# A fitted model's guesses for real and hypothetical materials

ML-r2SCAN+rVV10 run on CuAu(101) on Ga2O3(010) (β-gallia structure) (remark: this method failed a lab check) finished: interface separation energy = 1.45 J m⁻²
an ML model of a dielectric-dependent hybrid + spin-orbit coupling run on β-(AlxGa1−x)2O3 (x = 0.25)/β-Al1.25In0.5Ga0.25O3 heterostructure (substrate: β-Al0.25Ga1.75O3(010)) (remark: this method failed a lab check) finished: CBO (β-Al1.25In0.5Ga0.25O3 − β-Al0.5Ga1.5O3) = -0.13 eV
ML-DFT (r2SCAN) run on MgV2Ga3Ge (100) surface [Fmm2] finished: surface energy γ = 1.28 J m⁻²
an ML model of a learned potential run on amorphous As72Mg28 oxynitride with 23% N finished: mass density = 3.85 g/cc
ML-r2SCAN+rVV10 with HSE06 band edges run on CuPd(110)/tungsten trioxide (001) finished: n-type Schottky barrier height = 0.31 eV
ML-DFT (r2SCAN) run on non-crystalline Ga0.54Ta0.46O1.96 (remark: a learned potential made the glass) finished: formation energy per atom (ΔE_f) = -2.63 eV/atom
ML-DFT (r2SCAN) run on Y8Al24PdAu [Cmcm] finished: ω_p = 2.82 eV
ML-r2SCAN+rVV10 run on platinum diselenide monolayer on a Cu3Au(111) electrode finished: unrelaxed work of separation W_sep = 1.06 J m⁻²